Compound; Symmetry; Method; Resistivity ρ at 300 K [μΩ cm]
InSbPt3Se2; Fmm2; ML-r2SCAN; 49
EuCo2Al2; I4/mmm; ML-PBEsol; 20.7
Ta5Nb5Te8; Pbcn; ML-PBEsol; 144
Ca2PtRh8; Cmme; ML-r2SCAN; 41.1
YAg6Zn6; Immm; ML-PBEsol + SOC; 19.1
V7Ni; Pm-3; ML-r2SCAN; 54
Sr2Al13Ni3Pd6Rh3; P4mm; ML-PBEsol; 14.1
AuAg2Ga; Fm-3m; ML-r2SCAN; 8.7
Y2Si2Mo5IrRh; Pmmn; ML-r2SCAN; 65
MgMo; Pnma; ML-r2SCAN; 27.3
TiGa3; I4/mmm; ML-r2SCAN; 13.0
NbIn3; I4/mmm; ML-r2SCAN; 33.6
ClMgCd4; P6/mmm; ML-r2SCAN; 17.9
VRhPdAu; P4mm; ML-r2SCAN; 17.4
LaAu2; I4/mmm; ML-PBEsol + SOC; 17.9
GaAl5N4; R3m; ML-PBEsol; 14.6
Fe2Si; I422; ML-PBEsol; 38.3
Zr2Co3Ga4; Fmmm; ML-PBEsol; 56
Mn3BeB16; P2/m; ML-r2SCAN; 39.4
NaAgSn2S4; F-43m; ML-r2SCAN; 92
TbLu3Zr6CuAs11; P4/nmm; ML-r2SCAN; 30.6
GeTaS2; P6_3/mmc; ML-PBEsol + SOC; 33.5
CaErAl5Si2Pt4; P-3m1; ML-r2SCAN; 14.4
HfAl2Cu2Si4Mo2; Pm; ML-r2SCAN; 36.3